ML estimates for known or invented materials

ML-r²SCAN predicts that a (11-1) slab of UO2(O2)·4H2O (C2/c) has an ionization energy of 7.11 eV.
ML-r²SCAN+rVV10 predicts that a (110) slab of TlBaLaTeS6 (F-43m) has an ionization energy of 5.33 eV.
ML-r²SCAN predicts that a (001) slab of KAg3Se2 (C2/m) has an ionization energy of 2.94 eV.
ML-r²SCAN predicts that the (001) surface of Cd2P2O7 (P-1) has an ionization energy of 7.82 eV.
ML-r²SCAN+rVV10 predicts that a (21-1) slab of Na3Mg4Zn2In3Te12 (P-1) has an ionization energy of 5.41 eV.
ML-r²SCAN+rVV10 gives a (0001) slab of cadmium phosphorus triselenide (R-3) an ionization energy of 6.03 eV.
ML-r²SCAN gives a (110) slab of La2FeSbO7 (Imma) an ionization energy of 4.75 eV.
ML-r²SCAN+D4 gives a (100) slab of TlHCl4 (C2/c) an ionization energy of 8.08 eV.
ML-r²SCAN gives a (10-11) slab of RbSc6Tl2PtCl13 (P-3m1) an ionization energy of 4.23 eV.
ML-r²SCAN predicts that the (101) surface of Tl2TeBr4Hg2 (I4/mmm) has an ionization energy of 5.97 eV.
ML-r²SCAN predicts that the (10-10) surface of WSeS (P31c) has an ionization energy of 5.11 eV.
ML-r²SCAN+rVV10 predicts that a (1-32) slab of C26H26N2O3S (P1) has an ionization energy of 5.26 eV.
ML-r²SCAN+U gives a (20-1) slab of Na3Cu2FeO6 (C2/m) an ionization energy of 4.38 eV.
ML-r²SCAN gives a (001) slab of Li2CaBe4Al2N6 (P-1) an ionization energy of 3.51 eV.
ML-r²SCAN+U predicts that the (201) surface of Ba2MnPuO6 (P21) has an ionization energy of 4.24 eV.
ML-r²SCAN gives a (001) slab of silicon diphosphide (Pnma) an ionization energy of 5.90 eV.